Estimated by a model fitted to DFT

ML-HSE predicts that an Al-on-Si substitution neighboring a Sr-on-C substitution in 3C-silicon carbide has a pair binding energy for Al<sub>Si</sub>′ + Sr<sub>C</sub><sup>×</sup> → (Al<sub>Si</sub>–Sr<sub>C</sub>)′ (> 0 is attractive) of 0.67 eV.
estimated HSE predicts that a Fe interstitial defect neighboring a N interstitial defect in monoclinic hafnium oxide has a pair binding energy for neutral pair from neutral constituents (> 0 is attractive) of 1.96 eV.
ML-HSE predicts that Mo on Zr's site next to interstitial Ni in monoclinic ZrO2 in P21/c has a pair binding energy for Mo<sub>Zr</sub><sup>••</sup> + Ni<sub>i</sub><sup>••</sup> → (Mo<sub>Zr</sub>–Ni<sub>i</sub>)<sup>••••</sup> (> 0 is attractive) of -0.61 eV.
ML-HSE predicts that a Be-on-Ga substitution neighboring a Mo-on-Ga substitution in monoclinic gallium oxide has a pair binding energy for Be<sub>Ga</sub>′ + Mo<sub>Ga</sub><sup>•••</sup> → (Be<sub>Ga</sub>–Mo<sub>Ga</sub>)<sup>••</sup> (> 0 is attractive) of 1.4 eV.
ML-estimated HSE gives a B-on-Al substitution neighboring a vanadium interstitial defect in AlN (aluminum nitride) a pair binding energy for neutral pair from neutral constituents (> 0 is attractive) of 1.22 eV.
ML-HSE predicts that a W-on-Hf substitution neighboring the Si self-interstitial in HfSiO<sub>4</sub> (hafnium silicate) in I4<sub>1</sub>/amd has a pair binding energy for W<sub>Hf</sub><sup>×</sup> + Si<sub>i</sub><sup>••••</sup> → (W<sub>Hf</sub>–Si<sub>i</sub>)<sup>••••</sup> (> 0 is attractive) of 1.25 eV.
surrogate HSE gives a P-on-B substitution neighboring a Na interstitial defect in zinc-blende boron nitride (remark: shallow levels aren't counted) a (+1/+2) level relative to the valence band maximum of 3.19 eV.